Wherever a method is named below, the value is a machine-learned estimate of what it would give, not a calculation or measurement. Some random noise has been added.

Using surrogate HSE06, we find that the pair binding energy (neutral charge states, negative if unbound) for the Si vacancy directly beside the Cd_Si substitutional defect in 4H-SiC is 1.0 eV.
The surrogate HSE06 number for the pair stabilization energy (energy saved by combining two neutral defects into a neutral complex) of an extra Ru atom between lattice sites and a single Mn atom replacing In side by side in In0.5Ga0.5As, with In and Ga in alternate (001) planes (the real alloy is mostly random) is 1.08 eV.
The surrogate HSE06 data give the neutral-pair binding energy (positive when the pair is more stable than its separate neutral parts) for one Ta atom in an interstitial position and substitutional S on the C site on neighbouring sites in 4H-SiC as 0.4 eV.
With exchange and correlation described by surrogate HSE06, the pair dissociation energy (energy needed to split the neutral pair into isolated neutral defects) for interstitial N trapped at an empty O lattice site in polar orthorhombic HfO2 is about 6.3 eV.
The pair dissociation energy (energy needed to split the neutral pair into isolated neutral defects) for Mn occupying one Cd site and interstitial Mn in adjacent positions in the CdTe lattice, according to surrogate HSE06, is 2.23 eV.
The surrogate HSE06 neutral complex binding energy for one Ti atom in an interstitial position as a nearest neighbour of a single H atom replacing N in Si3N4 (P63/m) is about 2.4 eV.
Note on the nearest-neighbour configuration of the Ti-on-Al substitution and the Bi_O substitutional defect in Al2O3 (C2/m): pair stabilization energy (energy saved by combining two neutral defects into a neutral complex) with surrogate HSE06 is 2.9 eV.
In this work, the association energy (energy released on pairing, with all species neutral) for the first-neighbour pair formed by substitutional Y on the Zn site and the Zn monovacancy in ZnTe (F-43m) at the surrogate HSE06 level is 1.8 eV.
In the case of substitutional Cl on the O site as a nearest neighbour of the Na interstitial in ZnO, the binding energy (drop in energy from two distant neutral defects to one neutral pair) from surrogate HSE06 is 0.2 eV.
Our surrogate HSE06 estimate of the neutral complex binding energy for O at an interstitial site directly beside a single Si atom replacing B in bulk hexagonal BN is about 5.27 eV.
Turning to one Ti atom in an interstitial position and an extra W atom between lattice sites in adjacent positions in the bulk 2H-WS2 lattice, the surrogate HSE06 binding energy (cost of moving the two defects far apart, all species neutral) amounts to 1.13 eV.
Result for Bi occupying one Si site and the B_i defect on neighbouring sites in β-Si3N4, surrogate HSE06 level, defect-pair binding energy (all species neutral, positive for attraction): 4.9 eV.
We report the surrogate HSE06 binding energy (separated minus paired, all defects neutral) for the 1NN complex of an interstitial vanadium atom with Na substituting for Zr in monoclinic ZrO2 as 7.2 eV.
The surrogate HSE06 pairwise binding energy for tetragonal SrTiO3 containing substitutional Pd on the Ti site and Na occupying one Ti site as nearest neighbours (remark: all defects neutral) is 0.74 eV.
